Estimated by a model fitted to DFT

Compound, Space group, Case, Method, Remark, Result
monoclinic HfO2, -, first-neighbour pair formed by the H_i defect and the P_Hf substitutional defect, ML-estimated HSE06, shallow levels aren't counted, -2/-4 charge-state transition energy above the VBM 5.31 eV
4H-SiC, -, nearest-neighbour pair of Bi occupying one C site and Ge substituting for Si, surrogate HSE06, shallow levels aren't counted, energy of the +1/-1 transition above the valence band top 2.59 eV
wurtzite GaN, P63mc, F on N's site next to interstitial Mn, ML-estimated HSE06, -, binding energy for all-neutral constituents 1 eV
zinc-blende GaAs, -, Cu replacing a Ga atom paired with a Mn interstitial, surrogate HSE06, shallow levels aren't counted, ε(0/-1) above the valence band maximum 0.87 eV
θ-Al2O3, -, C_i-H_i complex, ML-estimated HSE06, shallow levels aren't counted, transition level above valence band (+1/0) 3.62 eV
beta-Ga2O3, C2/m, Cl_O-P_O complex, surrogate HSE06, -, binding energy (attraction positive) for Cl_O(+1) + P_O(-1) → Cl_O–P_O(0) 0.5 eV
"hafnon, HfSiO4", -, substitutional La on the Si site next to the Y_Hf substitutional defect, ML-predicted HSE06, -, reaction energy gain for La_Si(-1) + Y_Hf(-1) → La_Si–Y_Hf(-2) -0.33 eV
"Hf0.5Zr0.5O2 in hafnia's polar orthorhombic form, with Hf and Zr in alternate (001) planes", -, 1NN complex of the O interstitial with Na occupying one Zr site, ML-estimated HSE06, shallow levels aren't counted, thermodynamic charge transition level (-3/-5) from the valence band 2.74 eV
cubic BN, -, substitutional P on the B site adjacent to C at a site normally held by B, estimated HSE06, shallow levels aren't counted, ε(+3/+1) − E_V 3.07 eV
tetragonal SrTiO3, -, Zn on the Sr sublattice and H at an interstitial site on neighbouring sites, ML-estimated HSE06, -, reaction energy gain for Zn_Sr(-2) + H_i(+1) → Zn_Sr–H_i(-1) 0.57 eV
monoclinic ZrO2, P21/c, complex of Sb on the Zr site and Zn replacing a Zr atom, estimated HSE06, -, pair binding energy at total charge +1 0.32 eV
wurtzite AlN, P63mc, single Ge atom replacing Al with the Mn-on-Al substitution as its nearest neighbour, estimated HSE06, -, binding energy for Ge_Al(+1) + Mn_Al(-1) → Ge_Al–Mn_Al(0) 0.6 eV